# ML estimates

crystal; theory; remark; ideal work of separation [J m-2]
NiAl(110) on C-ended Ti3AlC(001) (antiperovskite structure); ML-r2SCAN+rVV10; this method failed a lab check; 3.04
Cu(111) on top of PbO(001); ML-r2SCAN+rVV10; this method failed a lab check; 0.74
Os(0001) on top of V₂O₅(001); ML-r2SCAN+rVV10; this method failed a lab check; 1.14
Au(111) on top of rutile-structured GeO₂(101); ML-r2SCAN+rVV10; this method failed a lab check; 0.77
Al(001) on top of Sr-terminated SrZrO₃(101); ML-r2SCAN+rVV10; this method failed a lab check; 1.19
Cd(0001) on top of Sn-terminated Ti₂SnC(0001); ML-r2SCAN+rVV10; this method failed a lab check; 1.20
Zn(0001) on top of MoN-terminated MoN(112̄0); ML-r2SCAN+rVV10; this method failed a lab check; 2.11
Al₃Sc(111) on top of tetragonal zirconia-structured HfO₂(001); ML-r2SCAN+rVV10; this method failed a lab check; 1.32
Os(0001) on top of Mg-terminated KMgF₃(001); ML-r2SCAN+rVV10; this method failed a lab check; 0.56
Ti(0001) on top of LaB₆(111); ML-r2SCAN+rVV10; this method failed a lab check; 3.61
Fe(110) on top of Sc₂O₃(110); ML-r2SCAN+rVV10; this method failed a lab check; 1.54
TiAl(101) on top of La-terminated La₂SiO₅(010); ML-r2SCAN+rVV10; this method failed a lab check; 1.29
Au(111) on ZrC(001) (rock salt structure); ML-r2SCAN+rVV10; this method failed a lab check; 2.03
Ti(0001) on top of polar orthorhombic hafnia-structured ZrO₂(210); ML-r2SCAN+rVV10; this method failed a lab check; 2.42
Ni(001) on top of MoB(112); ML-r2SCAN+rVV10; this method failed a lab check; 4.69
Au(111) on top of ZnAl₂O₄(001); ML-r2SCAN+rVV10; this method failed a lab check; 0.74
Zn(0001) on top of Mo₂C(111); ML-r2SCAN+rVV10; this method failed a lab check; 2.68
Al₃Sc(111) on top of Mo-terminated Mo₂B(001); ML-r2SCAN+rVV10; this method failed a lab check; 4.00
W(110) on top of HfC(110); ML-r2SCAN+rVV10; this method failed a lab check; 5.17
Ru(0001) on top of YF₃(010); ML-r2SCAN+rVV10; this method failed a lab check; 0.53
Pt(001) on top of HfN(001); ML-r2SCAN+rVV10; this method failed a lab check; 4.62
Nb(110) on top of Pd₂Si(112̄1); ML-r2SCAN+rVV10; this method failed a lab check; 3.89
Re(0001) on top of MoB₂(011̄2); ML-r2SCAN+rVV10; this method failed a lab check; 4.33
Ba(110) on top of TaN-terminated ε-TaN-structured TaN(0001); ML-r2SCAN+rVV10; this method failed a lab check; 2.37
TiN(001) on top of BeAl₂O₄(101); ML-r2SCAN+rVV10; this method failed a lab check; 1.32
TiAl(101) on top of α-cristobalite-structured SiO₂(111); ML-r2SCAN+rVV10; this method failed a lab check; 1.14
Mo(110) on WO3(001) (monoclinic tungsten trioxide structure); ML-r2SCAN+rVV10; this method failed a lab check; 1.89
Y(0001) on Sc2O3(110) (bixbyite structure); ML-r2SCAN+rVV10; this method failed a lab check; 1.73
NiAl(110) on top of ZnO(101̄0); ML-r2SCAN+rVV10; this method failed a lab check; 1.67
Pt(111) on top of Nb₂C(011̄1); ML-r2SCAN+rVV10; this method failed a lab check; 4.64
Os(0001) on top of NbO(110); ML-r2SCAN+rVV10; this method failed a lab check; 3.89
CuZn(110) on top of LaOCl(001); ML-r2SCAN+rVV10; this method failed a lab check; 0.30